Rough figures, taken from calculations and perturbed at random

At the approximate HSE06 hybrid DFT level, La on Hf's site next to interstitial Cu in monoclinic HfO2 (P21/c) shows a (2−/0) defect level below the bottom of the conduction band of 0.87 eV.
At the approximate HSE06 hybrid DFT level, yttrium substituting for aluminum next to nitrogen substituting for oxygen in sapphire (aluminium oxide) shows a (−/0) defect level below the bottom of the conduction band of 4.78 eV.
At the approximate HSE06 hybrid DFT level, As on Ga's site next to Zn on Ga's site in zinc-blende GaAs (F-43m) shows a (0/+) defect level below the bottom of the conduction band of 0.59 eV.
According to approximate HSE06 hybrid DFT, the lithium interstitial next to sulfur substituting for oxygen in α-quartz silicon dioxide (remark: S_O–Li_i(+1) is lower with its parts further apart; the host may rearrange around S_O–Li_i(-1)) has a (−/+) defect level below the bottom of the conduction band of 1.82 eV.